- YCu2–β-Ga2O3(100) interface: ML-r2SCAN with HSE06 band edges (remark: this method failed a lab check) Schottky barrier Φn 0.08 eV
- InP/AlSb0.9375P0.0625 heterostructure, coherently strained to (001)-oriented GaAs0.25Sb0.75: ML-HSE06 with spin–orbit coupling (remark: this method failed a lab check) hole barrier from InP into AlP0.0625Sb0.9375 -0.64 eV
- glassy 37.9Ta2O5–62.1SiO2 (mol%): ML-r2SCAN (remark: a learned potential made the glass) ΔEf -2.93 eV/atom
- rhombohedral ScMg3N3 (R-3, no. 148), temperature: 300: ML-r2SCAN average lattice thermal conductivity κL at 300 K without isotope scattering (Boltzmann transport equation, r2SCAN) 8.7 W/(m·K)
- hexagonal Cs7O (P-6m2, no. 187): ML-r2SCAN resistivity ρ at 300 K 23.9 micro-ohm cm
- Li2BiSbSe4 (P1), As on Se's site: ML-DD-RSH-CAM (remark: further charges may be stable) acceptor ionization energy (0/-1) 0.20 eV
- VNi2 on AlSb(110): ML-r2SCAN with HSE06 band edges (remark: this method failed a lab check) Schottky barrier Φn 0.87 eV
- trigonal PtSrN (P3m1, no. 156), (11-20) face: ML-r2SCAN surface energy γ 0.94 J/m^2
- glassy Si0.92La0.08O1.499N0.307: ML-r2SCAN (remark: a learned potential made the glass) ΔEf -2.60 eV/atom
- hexagonal Al3MoNb3Ge2 (P-62m, no. 189): ML-r2SCAN bare plasma frequency ωpl 2.45 eV
- tetragonal WOCl4 (I4, no. 79): ML-r2SCAN+U+rVV10 estimated VBM–CBM gap 2.22 eV
- trigonal Ge2As2Te5(0001) deposited on orthorhombic SiSe2(010): ML-r2SCAN+rVV10 with HSE06 band edges hole barrier from Ge2As2Te5 into SiSe2 1.63 eV
- Ba0.5Sr0.5Sn0.5Ge0.5O3/Ba0.5Sr0.5TiO3 on KSbO3(001): an ML model of a dielectric-dependent hybrid with spin–orbit coupling (remark: this method failed a lab check) hole barrier from Ba0.5Sr0.5Sn0.5Ge0.5O3 into Ba0.5Sr0.5TiO3 -0.50 eV
- monoclinic Zr2HfO6 (P21/c, no. 14), (010) face: ML-r2SCAN+D4 ionisation energy 7.22 eV
- triclinic MoAlCsSi2N5 (P-1, no. 2): ML-r2SCAN+rVV10 incompressibility 70 GPa
- AuIn2(111)–1L-MoSe2 interface: ML-r2SCAN+rVV10 with HSE06 band edges (remark: this method failed a lab check) Schottky barrier Φn 0.61 eV
- cubic TiN(100) on a monoclinic Pd5B2(100) substrate: ML-r2SCAN+rVV10 (remark: this method failed a lab check) interface separation energy 2.09 J/m^2
- MgS0.4375Se0.5625/Al0.6875Ga0.3125As0.1875P0.8125 on GaAs(001): ML-HSE06 with spin–orbit coupling (remark: this method failed a lab check) hole barrier from MgS0.4375Se0.5625 into Al0.6875Ga0.3125As0.1875P0.8125 -1.47 eV
- monolayer WSe2 on NbS2: ML-r2SCAN+rVV10 with HSE06 band edges (remark: this method failed a lab check) Schottky barrier Φn 1.92 eV
- a-ZrO2/3C-SiC stack: ML-r2SCAN with hybrid band edges (remark: a learned potential made the glass; this method failed a lab check) conduction-edge offset (ZrO2 relative to 3C-SiC) 1.90 eV
- tetragonal Rh5NiCr2 (I4/mmm, no. 139): ML-r2SCAN E_f -0.09 eV/atom
- monoclinic Sn4SiTe3 (P2/c, no. 13), (100) face: ML-r2SCAN E_vac − EF 4.25 eV
- CH3N5OZn (P-1): ML-r2SCAN+rVV10 estimated VBM–CBM gap 4.17 eV
- Be(0001) coating on Mg2SiO4(100): ML-r2SCAN+rVV10 with HSE06 band edges Schottky barrier Φn 3.82 eV
- Mg3(BO3)2 (Pnnm), Li on Mg's site, in the growth that favours it most: ML-r2SCAN with HSE06 band edges (remark: further charges may be stable) ΔHf (EF = E_VBM + Eg/2) -0.42 eV
- CuZn(110) on B-ended AlB2(10−14) (aluminium diboride structure): ML-r2SCAN+rVV10 (remark: this method failed a lab check) work of interfacial separation per unit area 2.47 J/m^2
- orthorhombic Be3In2 (Cmcm, no. 63), (130) face: ML-r2SCAN E_vac − EF 4.25 eV
- rhombohedral VAgO3 (R-3, no. 148), (11-20) face, from the bulk band edges: ML-r2SCAN ionisation energy 6.59 eV
- orthorhombic Ni2ThY2 (Immm, no. 71), (121) face: an ML model of the study of adsorption in HSE06 (starting from r2SCAN's structures) adsorption energy E_ads of H at the HSE06 level -0.95 eV
- hexagonal In2Ba (P63/mmc, no. 194): ML-r2SCAN incompressibility 35.2 GPa
- Tl2Ga4Te9 (P4/m), temperature: 300: ML-r2SCAN average lattice thermal conductivity κL at 300 K without isotope scattering (Boltzmann transport equation, r2SCAN) 0.37 W/(m·K)
- a-B0.7Y0.3O0.91N0.39/GaN stack: ML-r2SCAN with hybrid band edges (remark: a learned potential made the glass; this method failed a lab check) conduction-edge offset (B0.7Y0.3O0.91N0.39 relative to GaN) 2.84 eV